## Zn(0001) on Al-ended Ti2AlN(0001) (211 MAX structure)
ML-r2SCAN+rVV10 results
interfacial separation: 2.35 angstrom

## NiSi(111)/K(110) interface
ML-r2SCAN+rVV10 results
interfacial separation: 2.00 angstrom

## NiSi(011)/Na(110) interface
ML-r2SCAN+rVV10 results
interfacial separation: 1.79 angstrom

## Tl(0001) on ZnF2(100) (rutile structure)
ML-r2SCAN+rVV10 results
interfacial separation: 2.59 angstrom

## NiGe(011)/Al(111) interface
ML-r2SCAN+rVV10 results
interfacial separation: 1.82 angstrom

## Y2SiO5(−111)/Pt3Sn(111) interface
ML-r2SCAN+rVV10 results
interfacial separation: 2.14 angstrom

## MgB-ended MgB2(10−14)/Pt(111) interface
ML-r2SCAN+rVV10 results
interfacial separation: 1.59 angstrom

## Cu(111) on TiC(001) (rock salt structure)
ML-r2SCAN+rVV10 results
interfacial separation: 1.98 angstrom

## N-ended MoN(11−20)/Ir(111) interface
ML-r2SCAN+rVV10 results
interfacial separation: 1.22 angstrom

## rutile-type TiO2(100)/Pt(111) interface
ML-r2SCAN+rVV10 results
interfacial separation: 2.11 angstrom

## YAlO3(100)/CuPd(110) interface
ML-r2SCAN+rVV10 results
interfacial separation: 1.97 angstrom

## Sc-ended ScB2(0001)/Ba(110) interface
ML-r2SCAN+rVV10 results
interfacial separation: 3.30 angstrom

## InTaO4(−111)/Pb(001) interface
ML-r2SCAN+rVV10 results
interfacial separation: 2.22 angstrom

## CuPd(110) on Ta-ended Ta2N(10−11) (ε-Fe2N structure)
ML-r2SCAN+rVV10 results
interfacial separation: 1.58 angstrom

## MgO(001)/Rh(111) interface
ML-r2SCAN+rVV10 results
interfacial separation: 2.53 angstrom

## BaSO4(100)/Sn(100) interface
ML-r2SCAN+rVV10 results
interfacial separation: 2.48 angstrom

## B-ended W2B(001)/Mo(110) interface
ML-r2SCAN+rVV10 results
interfacial separation: 1.49 angstrom

## HfC(001)/Ga(010) interface
ML-r2SCAN+rVV10 results
interfacial separation: 2.15 angstrom

## WB(110)/Au(001) interface
ML-r2SCAN+rVV10 results
interfacial separation: 1.84 angstrom

## Fe(110) on BaF2(110) (fluorite structure)
ML-r2SCAN+rVV10 results
interfacial separation: 2.34 angstrom

## Tl(0001) on NiGe(011) (MnP structure)
ML-r2SCAN+rVV10 results
interfacial separation: 2.00 angstrom

## CuPd(110) on YVO4(100) (zircon structure)
ML-r2SCAN+rVV10 results
interfacial separation: 1.91 angstrom

## B-ended HfB2(0001)/Pd(001) interface
ML-r2SCAN+rVV10 results
interfacial separation: 1.83 angstrom

## B-ended Mo2B(001)/Ta(110) interface
ML-r2SCAN+rVV10 results
interfacial separation: 1.48 angstrom

## Mo-ended Mo3Si(001)/TiN(001) interface
ML-r2SCAN+rVV10 results
interfacial separation: 2.00 angstrom

## RuO2(110)/Nb(110) interface
ML-r2SCAN+rVV10 results
interfacial separation: 1.02 angstrom

## Os(0001) on WB(110) (α-MoB structure)
ML-r2SCAN+rVV10 results
interfacial separation: 1.69 angstrom

## Cu(001) on Si-ended Ti3SiC2(0001) (312 MAX structure)
ML-r2SCAN+rVV10 results
interfacial separation: 1.73 angstrom

## LaScO3(100)/Cr(110) interface
ML-r2SCAN+rVV10 results
interfacial separation: 1.42 angstrom

## B-ended ReB2(0001)/W(110) interface
ML-r2SCAN+rVV10 results
interfacial separation: 1.66 angstrom

## MgF2(101)/Cu(111) interface
ML-r2SCAN+rVV10 results
interfacial separation: 2.28 angstrom

## V(110) on CaMoO4(001) (scheelite structure)
ML-r2SCAN+rVV10 results
interfacial separation: 1.27 angstrom